Task: estimate the ML-r2SCAN+rVV10 and r2SCAN result for BaCdGeS4 [Ama2].
Answer: strongest infrared line wavenumber 329 cm⁻¹

Task: estimate the ML-PBEsol+U result for cubic Hg2Mn2OF6 [Fd-3m, No. 227].
Answer: strongest infrared line wavenumber 320 cm⁻¹

Q: What does ML-DFT-r2SCAN give for monoclinic LaSb3O9 [C2, No. 5]?
A: The strongest infrared line wavenumber is 544 cm⁻¹.

Q: What does ML-DFT-r2SCAN give for orthorhombic NdOS [Cmce, No. 64]?
A: The strongest infrared line wavenumber is 301 cm⁻¹.

Q: What does ML-DFT-r2SCAN give for orthorhombic Ca9Ga4P6O29 [P212121, No. 19]?
A: The strongest infrared line wavenumber is 980 cm⁻¹.

Task: estimate the ML-DFT-r2SCAN result for monoclinic Ba4CuSbN4 [P2/c, No. 13].
Answer: strongest infrared line wavenumber 545 cm⁻¹

Task: estimate the ML-r2SCAN+rVV10 and r2SCAN result for triclinic arsenic trisulfide [P-1, No. 2].
Answer: strongest infrared line wavenumber 302 cm⁻¹

Task: estimate the ML-r2SCAN+rVV10 and r2SCAN result for monoclinic La8Te3P4Se3 [C2/m, No. 12].
Answer: strongest infrared line wavenumber 222 cm⁻¹

Q: What does ML-r2SCAN+rVV10 and r2SCAN give for Sn2SeS [P21/m]?
A: The strongest infrared line wavenumber is 161 cm⁻¹.

Q: What does ML-r2SCAN+U and HSE06 give for rhombohedral K2MnW3O12 [R-3m, No. 166]?
A: The strongest infrared line wavenumber is 582 cm⁻¹.

Q: What does ML-r2SCAN+rVV10 and r2SCAN give for Rb3In2Se7S [P-62m]?
A: The strongest infrared line wavenumber is 205 cm⁻¹.

Task: estimate the ML-r2SCAN+rVV10 and r2SCAN result for cubic Fr2NaScCl6 [Fm-3m, No. 225].
Answer: strongest infrared line wavenumber 297 cm⁻¹

Task: estimate the ML-DFT-r2SCAN result for Sr2P3 [Pnnm].
Answer: strongest infrared line wavenumber 244 cm⁻¹

Task: estimate the ML-r2SCAN+rVV10 and r2SCAN result for orthorhombic BaHgTiSe4 [Ama2, No. 40].
Answer: strongest infrared line wavenumber 310 cm⁻¹

Q: What does ML-DFT-r2SCAN give for cubic Cs2Rb3Zn3Ni2F15 [Pm-3m, No. 221]?
A: The strongest infrared line wavenumber is 319 cm⁻¹.

Task: estimate the ML-r2SCAN+rVV10 and r2SCAN result for NbOBr3 [P-421m].
Answer: strongest infrared line wavenumber 592 cm⁻¹

Q: What does ML-r2SCAN+rVV10 and r2SCAN give for orthorhombic BaLaCuSe3 [Cmcm, No. 63]?
A: The strongest infrared line wavenumber is 136 cm⁻¹.

Task: estimate the ML-DFT-r2SCAN result for tetragonal Cu2MgPtS4 [I-42m, No. 121].
Answer: strongest infrared line wavenumber 333 cm⁻¹

Task: estimate the ML-r2SCAN+rVV10 and r2SCAN result for monoclinic CsRh5Se8 [C2/m, No. 12].
Answer: strongest infrared line wavenumber 224 cm⁻¹

Q: What does ML-r2SCAN+rVV10 and r2SCAN give for monoclinic CdZnSb2 [P21/c, No. 14]?
A: The strongest infrared line wavenumber is 130 cm⁻¹.

Q: What does ML-DFT-r2SCAN give for triclinic barium pyrosulfate [P-1, No. 2]?
A: The strongest infrared line wavenumber is 1174 cm⁻¹.

Task: estimate the ML-DFT-r2SCAN result for K3ReO5 [Cmcm].
Answer: strongest infrared line wavenumber 727 cm⁻¹

Q: What does ML-r2SCAN+rVV10 and r2SCAN give for triclinic BaSrSb4Cl12F12 [P1, No. 1]?
A: The strongest infrared line wavenumber is 530 cm⁻¹.

Q: What does ML-DFT-r2SCAN give for orthorhombic CaY2HfSe6 [Imma, No. 74]?
A: The strongest infrared line wavenumber is 150 cm⁻¹.